Predictions of a model fitted to DFT for known or invented materials:

ML-r2SCAN+rVV10 run on C₄H₁₆Cl₂N₈MgS₄ (space group #79) finished: formation energy = -0.43 eV atom⁻¹